Estimates, from a fitted model

For each compound: ML-estimated volume per atom [Å³]; ML-estimated thermal conductivity [W/mK]
PrSi1.95P0.05Ag2, 19.07, 33.9
GaH4C6Se2OCl4 (space group P21/c), 17.78, 1.61
Tb0.9La0.1NiGe, 18.41, 9.2
SrBrClO3 (space group Pnma, orthorhombic), 18.54, 0.97
Mg2N (space group R-3m, rhombohedral), 14.42, 60
KRb2YbAs2O8, 16.57, 2.30
YH18C3Se3O18F9, 11.27, 1.03
TeCo, 17.90, 15.1
SrCa6Si4C2N12, 13.68, 3.52
ErPdZn, 19.17, 21.2
Rh2S3O12, 12.29, 6.5
Ba3W3O8Cl, 15.47, 3.12
BaLi2MgV2O8, 12.48, 2.84
SrLi2Ni2O4, 11.40, 4.03
RbNaF3 (space group I4/mcm), 16.43, 1.58
Rb3Tl2Sn3F15, 17.41, 0.88
Na6Be3B4O12, 10.61, 2.81
Ba2ZnH14N12O12, 10.51, 1.20
Cs2ZnSiO4, 18.00, 1.41
Cu5H4Br13NO5, 21.9, 1.08
Ho3InFeSe7, 23.8, 0.88
Sr3Fe2N4 (space group Pnna, orthorhombic), 17.27, 4.73
YMn4Co2Si6, 13.08, 4.73
PtC4S2Br2, 22.6, 2.75